Properties predicted by machine learning for possibly hypothetical materials (not simulated directly).

With ML-r²SCAN+U, we obtain for Bi3CoO7 (#40) a vibrational free energy (50 K) of 56.5 meV/atom. With ML-r²SCAN, we obtain for ordered In0.75Al0.25P (#121) a vibrational free energy (50 K) of 42.3 meV/atom. With ML-r²SCAN, we obtain for Mg2As (#129) a vibrational free energy (50 K) of 32.5 meV/atom. Calculations on La4Al4C3N (#63) with ML-r²SCAN+rVV10 yield a vibrational free energy (50 K) of 49.6 meV/atom. With ML-r²SCAN, we obtain for CuInSeS (#24) a vibrational free energy (50 K) of 29.0 meV/atom. With ML-r²SCAN, we obtain for V3B2AuSe6 (Cmcm) a vibrational free energy (50 K) of 46.0 meV/atom. Calculations on ZrTe4 (#124) with ML-r²SCAN+rVV10 yield a vibrational free energy (50 K) of 20.2 meV/atom. With ML-r²SCAN+rVV10, we obtain for Mg2Ga2PN5 (#11) a vibrational free energy (50 K) of 86.6 meV/atom.